# Machine-learning estimates for known or invented materials (not simulated directly)

| Crystal | Theory | Remark | Ideal work of separation (W_sep) [J/m^2] |
|---|---|---|---|
| VB2(10-12) on Cu2CdSiTe4(001) | ML-r2SCAN+rVV10 | this method failed a lab check | 2.09 |
| ScS(100) on Tm(10-10) | ML-r2SCAN+rVV10 | this method failed a lab check | 1.61 |
| Ti9Se2(010) on Ni(100) | ML-r2SCAN+rVV10 | this method failed a lab check | 3.54 |
| C2/c GdNbO4(010) on P-4m2 AlGaAs2(100) [zincblende (110)] | ML-r2SCAN+rVV10 | this method failed a lab check | 0.80 |
| I4/mcm TiSb2(110) on Cmc21 Si2N2O(010) | ML-r2SCAN+rVV10 | this method failed a lab check | 1.71 |
| cubic ZrO2(110) on BaPbO3(121) | ML-r2SCAN+rVV10 | this method failed a lab check | 1.90 |
| MgAl2O4(100) on GeSe(100) | ML-r2SCAN+rVV10 | this method failed a lab check | 0.88 |
| Nd(0001) on LaTe(100) | ML-r2SCAN+rVV10 | this method failed a lab check | 1.34 |